# Neural-network predictions (not simulated directly)

compound	space group	system	theory	remark	result
BaTeS3	#33	H in an interstitial position	ML-HSE06 hybrid DFT	further charges may be stable	transition level above valence band (+1/0) 1.23 eV
PbAgSbO3	#11	-	ML-r²SCAN and r²SCAN+rVV10	-	static dielectric constant 15.8
CaCd2P2 (0001) [P-3m1]/Ge (110) [Fd-3m] interface	-	-	ML-r²SCAN+rVV10 with HSE06 band edges	-	valence offset (film less substrate) -0.56 eV
Be5Zn7P8	#115	-	ML-r2SCAN meta-GGA	-	electronic permittivity by r2SCAN 10.6
RbF (100) [Fm-3m]/AgGaSe2 (101) [I-42d] interface	-	-	ML-r²SCAN+rVV10 with HSE06 band edges	-	valence offset (film less substrate) -2.55 eV
Sn3Sb2Se6	#147	-	ML-r²SCAN+rVV10	-	plasma frequency 0.48 eV
Pu7Ti4Pd2N9O	#160	-	ML-r2SCAN meta-GGA	-	bulk modulus 163 GPa
MnCr2N3 (110)	#20	-	ML-r2SCAN meta-GGA	-	work function 4.35 eV